# Values estimated by a neural network for materials that may not exist

Within an ML model of a dielectric-dependent hybrid + SOC, La0.5Bi0.5YO3/La0.5Bi0.5ScO3, (001) orientation, at the in-plane lattice constant of Ba0.5Pb0.5Hf0.75Sn0.25O3 (remark: this method failed a lab check) is found to have a conduction band offset Ec(La0.5Bi0.5ScO3) − Ec(La0.5Bi0.5YO3) of -0.35 eV. ScPS [P4/nmm] was studied in ML-r2SCAN, where its elastic shear modulus equals 62 GPa. Within ML-r2SCAN+rVV10, quasi-harmonic to first order, wurtz-stannite Cu2MgSiSe4 is found to have an αV/3 at room temperature (r2SCAN) of 9.2 ×10⁻⁶ K⁻¹. Within ML-r2SCAN, VLuO4 (100) [I-4] is found to have an ionization energy of 7.88 eV.